Crystal  Method  n-SBH [eV]
NiAl (110) bonded to BaO (110) (rock salt structure)  ML-r2SCAN+rVV10 with HSE06 band edges  0.31
Ag (001) bonded to CaWO4 (001) (scheelite structure)  ML-r2SCAN+rVV10 with HSE06 band edges  0.98
Cu (001) bonded to ScN (001) (rock salt structure)  ML-r2SCAN+rVV10 with HSE06 band edges  -0.18
NiAl (110) bonded to Ga2O3 (010) (β-gallia structure)  ML-r2SCAN+rVV10 with HSE06 band edges  0.78
Rh (001) bonded to ZrO2 (111) (baddeleyite structure)  ML-r2SCAN+rVV10 with HSE06 band edges  1.86
Ni(001) on HfGeO4(112) (scheelite structure)  ML-r2SCAN+rVV10 with HSE06 band edges  2.78
Cd(0001) on LiYF4(101) (scheelite structure)  ML-r2SCAN+rVV10 with HSE06 band edges  3.69
Sn(100) on SrO(001) (rock salt structure)  ML-r2SCAN+rVV10 with HSE06 band edges  2.02
Ni (001) bonded to CaWO4 (112) (scheelite structure)  ML-r2SCAN+rVV10 with HSE06 band edges  1.36
V (110) bonded to K-terminated KMgF3 (001) (cubic perovskite structure)  ML-r2SCAN+rVV10 with HSE06 band edges  3.02
Nb (110) bonded to BN (0001) (layered boron nitride structure)  ML-r2SCAN+rVV10 with HSE06 band edges  2.60
Cu (001) bonded to LiGaO2 (100) (β-NaFeO2 structure)  ML-r2SCAN+rVV10 with HSE06 band edges  1.84
Sb (0001) bonded to InTaO4 (−111) (wolframite structure)  ML-r2SCAN+rVV10 with HSE06 band edges  2.08
CuPd (110) bonded to Sc2Si2O7 (110) (thortveitite structure)  ML-r2SCAN+rVV10 with HSE06 band edges  2.27
Al (111) bonded to BaO (110) (rock salt structure)  ML-r2SCAN+rVV10 with HSE06 band edges  0.07
Ga(010) on Sr-ended SrZrO3(101) (orthorhombic perovskite structure)  ML-r2SCAN+rVV10 with HSE06 band edges  1.42